Properties predicted by machine learning for possibly hypothetical materials:

crystal  space group  case  functional  remark  result
CoNi<sub>2</sub>Zn<sub>4</sub>  I4/mmm  -  ML-r²SCAN  -  bulk modulus B 140 GPa
Pt<sub>2</sub>TiO<sub>6</sub>  P-31m  -  ML-r²SCAN  -  ε<sub>s</sub> 29.9
TaAs<sub>2</sub>(100)/Ba<sub>2</sub>BiSbO<sub>6</sub>(11-20) Schottky contact  -  -  ML-r2SCAN+rVV10 with HSE06 band edges  this method failed a lab check  electron injection barrier 0.92 eV
BL LuSBr  -  -  ML-r2SCAN+rVV10  this method failed a lab check  interlayer separation energy 0.220 J/m2
amorphous Zr85Se15 oxide  -  -  ML-r2SCAN with HSE06's shift  a learned potential made the glass; this method failed a lab check  predicted Tauc bandgap E<sub>g</sub> 4.68 eV
Se<sub>16</sub>H<sub>14</sub>BN<sub>6</sub>Tl  Pmm2  -  ML-r2SCAN+rVV10  -  G 6.7 GPa
LaAgSn2  Cmcm  (101) surface  ML-r²SCAN  -  specific surface energy 0.66 J/m2
Zn<sub>3</sub>BeTe<sub>4</sub>  P-43m  (100) face  ML-r²SCAN  -  NH<sub>3</sub> adsorption energy (r2SCAN) -1.05 eV